Crystal  Symmetry  Theory  Lowest plasma frequency [eV]
BaCa2Al2Sb4  C2/m  ML-r2SCAN+rVV10  0.43
Y6SbS5  C2/m  ML-r2SCAN  3.49
Sr2GaPtSn4  Amm2  ML-r2SCAN  2.89
ZrMnRh4Ga2  Pmmn  ML-r2SCAN  2.03